# Values estimated by a neural network for materials that may not exist

ML-r²SCAN+rVV10 run on (301) Pd2ZnSr surface (space group Pnma) finished: surface energy σ = 1.1 J/m^2
ML-r²SCAN+rVV10 run on BaSr5Nb6Ru3F38 (space group P-1) finished: ΔE_f = -3.4 eV per atom